Values estimated by a neural network for possibly hypothetical materials.

K3MnCl7 (space group P4/mbm) / ML-r2SCAN+U+rVV10 shifted to the HSE06 gap / direct absorption at 589 nm 1.9 per μm
Cd2GeBr6 (space group P-31m) / ML-r2SCAN+rVV10 shifted to the HSE06 gap / direct absorption at 589 nm 0.0 per μm
KNaZnBr5 (space group C2/c) / ML-r2SCAN+rVV10 shifted to the HSE06 gap / direct absorption at 589 nm 1.9 per μm
NaTlCdBr6 (space group P312) / ML-r2SCAN+rVV10 shifted to the HSE06 gap / direct absorption at 589 nm 0.0 per μm
LiAl9Zn3Cu8Te21 (space group Pnma) / ML-r2SCAN+rVV10 shifted to the HSE06 gap / direct absorption at 589 nm 0.6 per μm
Rh(HCO2)3 (space group R3m) / ML-r2SCAN shifted to the HSE06 gap / direct absorption at 589 nm 0.0 per μm
Au3PtGa5O14 (space group P321) / ML-r2SCAN shifted to the HSE06 gap / direct absorption at 589 nm 0.0 per μm
Al2HfS5 (space group I41/amd) / ML-r2SCAN+rVV10 shifted to the HSE06 gap / direct absorption at 589 nm 0.0 per μm